Neural-network predictions for known or invented materials (not calculations)

Within ML-r2SCAN, Sc2NiPt3Hf2 (P3m1) is found to have a real part of the dielectric function at 633 nm of 1.9.

Within ML-r2SCAN, Ag6AuGa (P4/mmm) is found to have a real part of the dielectric function at 633 nm of -19.9.

La8Sc8Si7Ni16Pd (Cmc21) was studied in ML-r2SCAN, where its real part of the dielectric function at 633 nm equals 1.7.

Sr2Ir3PdGa4 (P-4m2) was studied in ML-r2SCAN, where its real part of the dielectric function at 633 nm equals -5.6.

Zr5Nb6Ag (Immm) was studied in ML-r2SCAN, where its real part of the dielectric function at 633 nm equals -9.1.

Mo2NiCo6 (C2/m) was studied in ML-r2SCAN, where its real part of the dielectric function at 633 nm equals -0.2.

Within ML-r2SCAN, La2Au2GeAs (P-6m2) is found to have a real part of the dielectric function at 633 nm of 4.5.

Within ML-r2SCAN, Hf4Sc6Zn7 (Cmmm) is found to have a real part of the dielectric function at 633 nm of 1.9.

Within ML-r2SCAN, BaMg3Zn3 (P-1) is found to have a real part of the dielectric function at 633 nm of -12.1.

Ba2Nb3V6Cr6Ag2 (P4/mmm) was studied in ML-r2SCAN, where its real part of the dielectric function at 633 nm equals 4.2.

Within ML-r2SCAN, Mg6Ti9Ni6Sn12Pt2 (P-6m2) is found to have a real part of the dielectric function at 633 nm of 6.6.

Co5Ta4Au (P4/mmm) was studied in ML-r2SCAN, where its real part of the dielectric function at 633 nm equals 6.6.

Sc3In (Pnma) was studied in ML-r2SCAN, where its real part of the dielectric function at 633 nm equals -3.7.

Within ML-r2SCAN, Nb4V (I4/m) is found to have a real part of the dielectric function at 633 nm of -4.7.

Sr3Sc4Zn5Ru6Au (P-3m1) was studied in ML-r2SCAN, where its real part of the dielectric function at 633 nm equals -1.9.

Within ML-r2SCAN+rVV10, ScZr5Rh6 (Cmmm) is found to have a real part of the dielectric function at 633 nm of -3.4.

Mg4Au2Zn3 (P-3m1) was studied in ML-r2SCAN, where its real part of the dielectric function at 633 nm equals -25.4.

K3SrAc2O6 (C2/m) was studied in ML-r2SCAN, where its real part of the dielectric function at 633 nm equals 2.4.

La2Ni3Os (R-3m) was studied in ML-r2SCAN, where its real part of the dielectric function at 633 nm equals -0.6.

Al3Zn13Cu2Rh3 (P3m1) was studied in ML-r2SCAN, where its real part of the dielectric function at 633 nm equals -3.1.

Ba2InGe3 (Fmmm) was studied in ML-r2SCAN, where its real part of the dielectric function at 633 nm equals 3.8.

Within ML-r2SCAN, MnNi5Ir (I4/mmm) is found to have a real part of the dielectric function at 633 nm of -7.7.

Within ML-r2SCAN, Ba2LaC18 (P4/mmm) is found to have a real part of the dielectric function at 633 nm of -0.9.

ZrCu4Hg (F-43m) was studied in ML-r2SCAN, where its real part of the dielectric function at 633 nm equals -10.5.

ScNi2 (C2/m) was studied in ML-r2SCAN, where its real part of the dielectric function at 633 nm equals -3.2.

LaPtP3 (P2/m) was studied in ML-r2SCAN, where its real part of the dielectric function at 633 nm equals 11.7.

Zr8TaIr6Pd (P-42m) was studied in ML-r2SCAN, where its real part of the dielectric function at 633 nm equals -4.0.

Within ML-r2SCAN, Ba3PtCu3 (Imm2) is found to have a real part of the dielectric function at 633 nm of -1.2.

Sc2Rh3Ir3 (Pmmm) was studied in ML-r2SCAN, where its real part of the dielectric function at 633 nm equals -16.8.

Within ML-r2SCAN, Sr3BaSn12 (P4/mmm) is found to have a real part of the dielectric function at 633 nm of -27.7.

Within ML-r2SCAN, Co2Ni3P3 (Pbam) is found to have a real part of the dielectric function at 633 nm of 0.9.

Within ML-r2SCAN, AcRh2SbP (P3m1) is found to have a real part of the dielectric function at 633 nm of 2.7.